Estimated by a model fitted to DFT

Compound & Symmetry & System & Theory & Remark & Result \\
\hline
4H-SiC & - & +3 state of Ta_i & ML-estimated r2SCAN & - & migration barrier 2.29 eV \\
zinc-blende ZnSe & - & hydrogen interstitial beside substitutional lutetium on the zinc sublattice & estimated HSE06 & shallow levels aren't counted & thermodynamic +2/0 level above the valence band 1.17 eV \\
periclase (MgO) & - & single C atom replacing O adjacent to Sc occupying one Mg site & estimated HSE06 & shallow levels aren't counted & E(0/-1) − E_VBM 3.74 eV \\
monoclinic HfO2 & - & nearest-neighbour configuration of an extra O atom between lattice sites and one Be atom in place of a host Hf atom & estimated HSE06 & shallow levels aren't counted & location of ε(0/-1) above the valence band edge 1.87 eV \\
wurtzite GaN & - & Sn on Ga's site next to interstitial Li & ML-HSE06 & - & E_B (neutral) -0.13 eV \\
HfZrO4 & Pc & N on O's site next to O on Zr's site, an ordered alloy & ML-HSE06 & - & binding energy with the Fermi level at the conduction band's bottom -0.25 eV \\
SiO2 & - & F_O-V_O pair in charge state +3, α-quartz & ML-r2SCAN & - & diffusion barrier 3.31 eV \\
wurtzite AlN & P63mc & P_Al-Y_Al complex & ML-HSE06 & - & binding energy evaluated at the valence band's top 0.16 eV \\
germanium & - & Re substituting Ge and migrating via a Ge vacancy in the +1 charge state & ML-r2SCAN & - & activation energy for migration 1.75 eV \\
silicon & - & extra, interstitial Co atom beside a Be atom at an interstitial site & ML-estimated HSE06 & - & energy gain upon Be_i(0) + Co_i(+1) → Be_i–Co_i(+1) 0.59 eV \\
GeO2 & P3121 & interstitial Cr atoms carrying total charge +1, α-quartz & ML-estimated r2SCAN & - & long-range migration barrier 0.32 eV \\
wurtzite ZnO & - & complex of calcium at a zinc site and sodium substituting for zinc & ML-HSE06 & shallow levels aren't counted & (0/-1) level measured from the valence band maximum 0.15 eV \\
zinc-blende GaSb & - & Ga_Sb substitution paired with La at a Ga site & estimated HSE06 & - & complex binding energy with E_F at mid-gap 0.26 eV \\
HfSiO4 & I41/amd & Mo(i) in charge state +6, zircon-type & estimated r2SCAN & - & kinetic barrier to long-range diffusion 1.39 eV \\
bixbyite In2O3 & Ia-3 & H atom at an interstitial site beside a Mn atom occupying an In site & ML-predicted HSE06 & - & binding energy of the +2 complex -0.27 eV \\
α-Al2O3 & R-3c & V_O vacancy beside a Ba_Al substitution & ML-predicted HSE06 & shallow levels aren't counted & +2/+1 charge-state transition energy above the VBM 0.68 eV \\